These calculated values have been blurred a little, so none is exact.

In approximate HSE06 + spin-orbit coupling, the energy of segregation from the bulk associated with the S dopant occupying Si site 2 in plane 1 of an amorphous Ti0.50Si0.50 contact to Si (2 Ti and 3 Si nearest neighbors, sample 13) is about -1.5 eV.
Approximate HSE06 | Zn_{Ga}-V_{Ga} in gallium phosphide (remark: Zn_Ga–v_Ga can rearrange into a lower defect; v_Ga can rearrange into a lower defect) | E_bind (positive means attraction) for Zn_{Ga}[-] + V_{Ga}[2-] → (Zn_{Ga}-V_{Ga})[3-] | about -0.52 eV
This section concerns Ir Σ7(123) GB + S_Ir (tight site), whose GB segregation energy E_seg per defect in approximate r2SCAN is -0.01 eV.
For B_{Be}-F_{O} in bromellite (beryllium oxide) (remark: B_Be–F_O(-3) can rearrange into a lower defect; B_Be–F_O can rearrange into a lower defect), the approximate HSE06 E(3-/2-) - E_VBM is about 8.49 eV.
Note on Sb_{Ge}-Sb_{Ge} in germanium: E_bind (positive means attraction) for neutral pair from neutral constituents with approximate HSE06 is about -0.1 eV.
If you need the bulk-to-interface segregation energy ΔE_seg (Si0.75Ge0.25 bulk reference) for Pb in place of Ge or Si at the interface of Si on Si0.75Ge0.25(001) (1.66×10¹⁴ per cm²) (remark: the alloy is an ordered stand-in), approximate HSE06 gives about 0.00 eV.
Approximate r2SCAN predicts the maximum saddle-point energy of jumps in which the solute moves for diffusion of the Re_{Ta}-V_{Ta} complex in bcc tantalum (#229) to be 1.67 eV.
For a system consisting of Ag (111)/WO3 (001), the approximate r2SCAN+rVV10 with HSE06 band edges ΦBn is about 0.73 eV.
System: Cd_Ga or Cd_In at the In0.25Ga0.75N/GaN(0001) interface (areal density 2.85 × 10¹⁴ cm⁻²) (remark: a nearly equal site gives another shift); functional: approximate r2SCAN; bulk-to-interface segregation energy ΔE_seg (In0.25Ga0.75N bulk reference): about 0.0 eV.
Evaluating the band offset VBM(Si0.5Ge0.5) − VBM(Si) for the Si0.5Ge0.5/Si(110) heterointerface (remark: the alloy is an ordered stand-in) with approximate HSE06 gives 0.43 eV.
The approximate HSE06 + spin-orbit coupling result for the band offset VBM(GaAs) − VBM(Al0.125Ga0.875As0.875Sb0.125) of GaAs/Al0.125Ga0.875As0.875Sb0.125 on GaAs(001) is about -0.23 eV.
Property: E(+/2+) - E_VBM; system: P_{Si}-V_{C} in 4H-silicon carbide; approximate r2SCAN value: 0.5 eV.
Method: approximate HSE06 + spin-orbit coupling; property: energy of segregation from the bulk; structure: the Ga dopant occupying Si site 3 in plane 1 of an amorphous Ti0.50Si0.50 contact to Si (2 Ti and 3 Si nearest neighbors, sample 15); value: about -1.30 eV.
The approximate r2SCAN+rVV10 with HSE06 band edges result for the band offset CBM(CaPtO3) − CBM(SiC2N4) of Cmcm CaPtO3 (001) on Pn-3m SiC2N4 (100) is about -0.30 eV.
Here the band offset VBM(Ga2O3) − VBM(LaCrO3) for R-3c Ga2O3 (01-12) on Pnma LaCrO3 (110) is given by approximate r2SCAN+rVV10 with HSE06 band edges as about -1.3 eV.
